Surrogate-model predictions

formula; symmetry; case; theory; remark; result
zircon-type ZrSiO4; -; Nb_Zr-V_Si pair; ML-HSE06; shallow levels aren't counted; energy of the 0/-3 transition above the valence band top 2.63 eV
HfZrO4; Pc; Li on Zr's site next to interstitial Zr, an ordered alloy; ML-estimated HSE06; shallow levels aren't counted; +3/+1 charge-state transition energy above the VBM 0.87 eV
cuprite Cu2O; -; extra Co atom between lattice sites as a nearest neighbour of substitutional Si on the O site; surrogate HSE06; shallow levels aren't counted; +1/0 thermodynamic level (from VBM) 1.52 eV
wurtzite ZnO; P63mc; Mo_Zn-F_i pair; ML-estimated HSE06; shallow levels aren't counted; transition level above valence band (+2/+1) 1.33 eV